According to ML-r2SCAN+rVV10 with HSE06 band edges, the trigonal ThCu₂P₂ (0001)/cubic ZnS (110) heterointerface has an Ev(film) - Ev(substrate) of 1.53 eV.
At the ML-r2SCAN+rVV10 with HSE06 band edges level, P-3m1 ZrS2(0001) on Pnma CaZrO3(100) shows an Ev(film) - Ev(substrate) of 0.70 eV.
At the ML-r2SCAN+rVV10 with HSE06 band edges level, the cubic ZnSe (100)/cubic Rb₂O (111) heterointerface shows an Ev(film) - Ev(substrate) of -0.93 eV.
According to ML-r2SCAN+rVV10 with HSE06 band edges, the cubic CsF (110)/orthorhombic Ba₃P₄ (010) heterointerface has an Ev(film) - Ev(substrate) of -4.93 eV.